| Crystal | Symmetry | Functional | Maximum longitudinal g coefficient [mV m/N] |
|---|---|---|---|
| Mg3In2B3SbTe12 | P3221 | ML-r²SCAN+rVV10 and r²SCAN | 26 |
| MnSr$_2$As$_2$ | Cmc2$_1$ | ML-r²SCAN and PBEsol+U | 79 |
| Sc2In7Ge3N13 | Cm | ML-DFT-r2SCAN | 43 |
| ZnCrO4 | I-4 | ML-DFT-r2SCAN | 211 |
| CuTlScGdSr$_2$O$_7$ | I$\bar{4}$ | ML-r²SCAN and HSE06 | 38 |
| ScY$_3$O$_6$ | Cmc2$_1$ | ML-DFT-r2SCAN | 23 |
| BiCa$_4$AsO | I4mm | ML-DFT-r2SCAN | 61 |
| MnMgBi$_2$O$_6$ | R3 | ML-r²SCAN+U and HSE06 | 68 |
| Ba2NbN3 | Cmc21 | ML-DFT-r2SCAN | 125 |
| ordered Mg$_{1.25}$Hg$_{0.75}$Si$_{0.625}$Ge$_{0.375}$As$_2$ | I$\bar{4}$ | ML-DFT-r2SCAN | 19 |
| Zn2TiO4 | P4122 | ML-DFT-r2SCAN | 0 |
| SnCu$_4$P$_{10}$ | R3m | ML-DFT-r2SCAN | 16 |